Rough figures, taken from calculations and perturbed at random.

This section concerns Pb dissolved in Co (hcp) at 850 K, whose segregation energy at the deepest site in approximate r²SCAN is about -0.68 eV.
Approximate r²SCAN | Ru migration by the vacancy mechanism in Pt (Fm-3m, fcc, on Pt's site, paired with a vacancy of Pt) (remark: The final single points moved r2SCAN's barrier by -0.27 eV, so it depends on the k-points, or on which electronic state a run finds) | vacancy formation energy | 0.64 eV
The entry for diffusion of oxygen-site sulfur via oxygen vacancies in wurtzite ZnO (P63mc, #186, q = 0) (remark: In r2SCAN, at the highest saddle, a mostly filled level lies 0.18 eV above the host's conduction edge, so with that method's gap the defect may not hold this charge there) records the approximate r²SCAN top of the highest hop in which the guest moves as about 2.2 eV.
For S migration by the interstitial mechanism in La2O3 (P-3m1, hexagonal, charge -2) (remark: In r2SCAN a form with the displaced host atom further from the guest, or the host further rearranged, lies up to 1.2 eV below the lowest compact form; The lowest form's or the saddle's largest moves, in the smaller cell and then in HSE06, add up to over 0.8 Å, so HSE06's value is less sure), the migration barrier (within the (0 0 1) plane) expected from approximate r²SCAN is 0.91 eV.
